Estimates from a network trained on simulations for possibly hypothetical materials

Formula	Symmetry	Case	Functional	Remark	Result
glassy Te61Sb39	-	-	an ML model of a learned potential	-	ρ 6.05 g/cc
cubic K3SbTe3	P2_13	-	ML-DFT (r2SCAN)	-	ε∞ (r2SCAN) 4.90
hexagonal Sn6PdO8(0001) surface	P6_3mc	from the bulk band edges	ML-hybrid DFT (HSE06)	-	VBM depth below vacuum 5.57 eV
amorphous Al69As31 oxynitride with 27% N	-	-	an ML model of a learned potential	-	ρ 3.47 g/cc
rhombohedral Ta2Co15Sn2(11-20) surface	R-3m	-	ML-DFT (r2SCAN)	-	electron work function 4.41 eV
Ta6TeS2	C2/m	-	ML-r²SCAN+rVV10	-	predicted energy band gap 0.00 eV
hexagonal ruthenium (Ru)	P6_3/mmc	P as a dilute alloying solute	ML-DFT (r2SCAN)	-	solution energy relative to the elemental solute 0.13 eV
tetragonal YCuMg14O16	P4/mmm	-	ML-DFT (r2SCAN)	-	ε∞ (r2SCAN) 3.39
trigonal Rb3Sb2I6Br3	P-3m1	-	ML-r²SCAN+rVV10	-	conduction-band effective mass 0.33 mₑ
hexagonal lanthanum (La)	P6_3/mmc	Sr as a dilute alloying solute	ML-DFT (r2SCAN)	-	solution energy relative to the elemental solute 0.42 eV
orthorhombic Ca3SnF2	Pnma	-	ML-DFT (r2SCAN)	-	hole effective mass 0.68 mₑ
cubic Mn8Co13As8	F-43m	-	ML-DFT (r2SCAN)	-	B0 176 GPa
interface of PbZr0.75Sn0.25O3 with Ba0.5Sr0.5Zr0.75Sn0.25O3, strained to LaScO3 (001)	-	-	an ML model of a dielectric-dependent hybrid + SOC	this method failed a lab check	conduction band offset Ec(Ba0.5Sr0.5Zr0.75Sn0.25O3) − Ec(PbZr0.75Sn0.25O3) 1.50 eV
glassy Si0.49Y0.32La0.19O0.98N0.51	-	-	ML-hybrid DFT (HSE06)	a learned potential made the glass	predicted E_gap (incl. tail states) 4.22 eV
triclinic HgGa2SnP4	P-1	-	ML-r²SCANh	without LO-TO splitting	top zone-centre optical mode 376 cm⁻¹
monoclinic NaBr·2H2O	P2_1/c	calcium replacing sodium (Ca_Na)	ML-hybrid DFT (HSE06)	further charges may be stable	(+1/0) donor level above the valence band 5.80 eV